{"compound": "TiH10C4OS2Cl3", "space_group": "P1", "method": "ML-r2SCAN+rVV10", "incompressibility K [GPa]": 12}
{"compound": "Gd3GaO", "space_group": "Pm-3m", "method": "ML-r2SCAN", "incompressibility K [GPa]": 82}
{"compound": "Ti3Mn3VNi6Ir4", "space_group": "P-42m", "method": "ML-r2SCAN", "incompressibility K [GPa]": 208}
{"compound": "Nd6SrP2S3", "space_group": "C2/m", "method": "ML-r2SCAN+rVV10", "incompressibility K [GPa]": 70}
{"compound": "NaAl2(OH)6Cl", "space_group": "P63/mcm", "method": "ML-r2SCAN+rVV10", "incompressibility K [GPa]": 40}
{"compound": "PbTa2O6", "space_group": "C2/m", "method": "ML-r2SCAN", "incompressibility K [GPa]": 94}
{"compound": "BaNiPdSnZn", "space_group": "P4/nmm", "method": "ML-r2SCAN", "incompressibility K [GPa]": 68}
{"compound": "SmIr3AuB", "space_group": "P6/mmm", "method": "ML-r2SCAN", "incompressibility K [GPa]": 218}
{"compound": "C12H10Ho2O16", "space_group": "P-1", "method": "ML-r2SCAN+rVV10", "incompressibility K [GPa]": 45}
{"compound": "CoMn4O8", "space_group": "R-3m", "method": "ML-r2SCAN+U", "incompressibility K [GPa]": 99}
{"compound": "TaRhSn4", "space_group": "F-43m", "method": "ML-r2SCAN", "incompressibility K [GPa]": 98}
{"compound": "Ca3Mg", "space_group": "P63/mmc", "method": "ML-r2SCAN", "incompressibility K [GPa]": 21}
{"compound": "HfSc2IrAu2Al3", "space_group": "Amm2", "method": "ML-r2SCAN", "incompressibility K [GPa]": 135}
{"compound": "SrIrO3", "space_group": "P63mc", "method": "ML-r2SCAN", "incompressibility K [GPa]": 73}
{"compound": "V3Cu5Mo10", "space_group": "Cmmm", "method": "ML-r2SCAN", "incompressibility K [GPa]": 229}
{"compound": "Cu5VIr6", "space_group": "Immm", "method": "ML-r2SCAN", "incompressibility K [GPa]": 261}
{"compound": "ScB3H2O5", "space_group": "C2/c", "method": "ML-r2SCAN", "incompressibility K [GPa]": 56}
{"compound": "Cs2LiTaTe4", "space_group": "Fddd", "method": "ML-r2SCAN+rVV10", "incompressibility K [GPa]": 11}
{"compound": "BaLi8Hf3P16", "space_group": "Fddd", "method": "ML-r2SCAN", "incompressibility K [GPa]": 55}
{"compound": "LaZnMnF", "space_group": "P4/nmm", "method": "ML-r2SCAN", "incompressibility K [GPa]": 70}
{"compound": "Sr2Cu2NP", "space_group": "P-6m2", "method": "ML-r2SCAN", "incompressibility K [GPa]": 80}
{"compound": "Sr2MnThO6", "space_group": "P-1", "method": "ML-r2SCAN+U", "incompressibility K [GPa]": 154}
{"compound": "AlHfMo2", "space_group": "Fm-3m", "method": "ML-r2SCAN", "incompressibility K [GPa]": 175}
{"compound": "Zn5Cu6GeP2O18", "space_group": "P-1", "method": "ML-r2SCAN", "incompressibility K [GPa]": 114}
{"compound": "HfCr3Ir4", "space_group": "I4/mmm", "method": "ML-r2SCAN", "incompressibility K [GPa]": 230}
{"compound": "USO5", "space_group": "P-1", "method": "ML-r2SCAN+rVV10", "incompressibility K [GPa]": 46}
{"compound": "Zr5TaN6", "space_group": "P-3", "method": "ML-r2SCAN", "incompressibility K [GPa]": 270}
{"compound": "Sr2Pd4CuSn3", "space_group": "P-4m2", "method": "ML-r2SCAN", "incompressibility K [GPa]": 83}
{"compound": "Sc2TiO4(CO3)", "space_group": "P-1", "method": "ML-r2SCAN", "incompressibility K [GPa]": 149}
{"compound": "Zr4TiCr5", "space_group": "P4/mmm", "method": "ML-r2SCAN", "incompressibility K [GPa]": 88}
{"compound": "Ni2AlCrO5", "space_group": "Cc", "method": "ML-r2SCAN+U", "incompressibility K [GPa]": 208}
{"compound": "TaWPt2", "space_group": "Fm-3m", "method": "ML-r2SCAN", "incompressibility K [GPa]": 286}